Crystal  Space group  Case  Functional  Valence band maximum below the vacuum level [eV]
Cs3 H5 Zn1(101) surface  I4/mcm  from the bulk band edges  ML-hybrid DFT (HSE06)  4.34
B2 Ca1 O4(40-1) surface  C2/c  from the bulk band edges  ML-hybrid DFT (HSE06)  7.81
Lu1 O4 V1(11-1) surface  P2/c  from the bulk band edges  ML-DFT (r2SCAN)  7.52
Ag1 La1 Mg1 Se3(10-1) surface  P21/m  from the bulk band edges  ML-hybrid DFT (HSE06)  4.96
Ca1 N4 Sr2 W1(001) surface  Fddd  from the bulk band edges  ML-DFT (r2SCAN)  3.52
Hf1 O21 Si4 Sn4 Ti3(33-1) surface  C2/c  from the bulk band edges  ML-DFT (r2SCAN)  6.52
SrScAsO  P63mc  (10-10) surface, from the bulk band edges  ML-DFT (r2SCAN)  3.85
Mo1 O12 Y6(01-18) surface  R-3  from the bulk band edges  ML-DFT (r2SCAN)  5.39
Ce1 P2 Sr1(01-15) surface  R-3m  from the bulk band edges  ML-r2SCAN+rVV10  4.16
Ac3 Cl3 Na1 O15 V1 W3(001) surface  P-1  from the bulk band edges  ML-DFT (r2SCAN)  7.66
Ag16 Cd1 Se32 Si8 Zn7(121) surface  I-4  from the bulk band edges  ML-r2SCAN+rVV10  5.92
Na1 O3 Ta1(001) surface  C2/m  from the bulk band edges  ML-DFT (r2SCAN)  6.06
RbHf2N3  I4/mmm  (111) surface, from the bulk band edges  ML-hybrid DFT (HSE06)  3.15
O3 Rb1 Ti1(310) surface  C2/m  from the bulk band edges  ML-DFT (r2SCAN)  5.46
O2 Si1(210) surface  P42/n  from the bulk band edges  ML-r2SCAN+rVV10  9.08
Pd4 Sb4 Zr3(110) surface  P-43m  from the bulk band edges  ML-DFT (r2SCAN)  4.51
ordered ZnTe0.5S0.5(010) surface  Cm  from the bulk band edges  ML-r2SCAN+rVV10  5.47
ScPO4·H2O  P-1  (-121) surface, from the bulk band edges  ML-hybrid DFT (HSE06)  8.80
Ag1 B3 O5(10-10) surface  P-62c  from the bulk band edges  ML-DFT (r2SCAN)  6.70
Ba1 O9 V4(10-1) surface  P2/c  from the bulk band edges  ML-hybrid DFT (HSE06)  6.70
Ba2 Ge1 O4(10-1) surface  P21/m  from the bulk band edges  ML-r2SCAN+rVV10  4.72
Bi1 Mo1 O7 V1(001) surface  Pca21  from the bulk band edges  ML-hybrid DFT (HSE06)  8.96
Mo3 Nb1 O11 V4(102) surface  Pbcm  from the bulk band edges  ML-hybrid DFT (HSE06)  4.11
Hf3 N4(101) surface  P21/m  from the bulk band edges  ML-DFT (r2SCAN)  5.36